Estimated by a model fitted to DFT

The complex formed by a Ga vacancy defect and an interstitial Mn atom (v_Ga–Mn_i) in gallium arsenide (GaAs) was studied in surrogate hybrid DFT (HSE06), where its E_bind (energy released on pairing) for v_Ga (q = -1) + Mn_i (q = +2) ⇌ (v_Ga-Mn_i) (q = +1) equals 1.97 eV. The complex formed by a Ba-for-Sc substitution and a Zn-for-Sc substitution (Ba_Sc–Zn_Sc) in C-type scandia was studied in surrogate hybrid DFT (HSE06), where its E_bind (energy released on pairing) for neutral defects equals 1.35 eV. The complex formed by a Cl-for-C substitution and a Lu-for-Si substitution (Cl_C–Lu_Si) in 4H-silicon carbide was studied in ML-predicted hybrid DFT (HSE06), where its E_bind (energy released on pairing) for Cl_C (q = +2) + Lu_Si (q = -1) ⇌ (Cl_C-Lu_Si) (q = +1) equals 1.85 eV. Within surrogate hybrid DFT (HSE06), the complex formed by a Mn-for-Ga substitution and a Zn-for-Ga substitution (Mn_Ga–Zn_Ga) in gallium nitride (GaN) is found to have an E_bind (energy released on pairing) for Mn_Ga (q = -1) + Zn_Ga (q = -1) ⇌ (Mn_Ga-Zn_Ga) (q = -2) of -0.48 eV.